# Surrogate-model predictions

With ML-HSE06 + spin-orbit coupling, we obtain for Ge/In0.5625Al0.4375P on GaAs(001) (remark: this method failed a lab check) a hole barrier from the first layer into the second of 1.24 eV.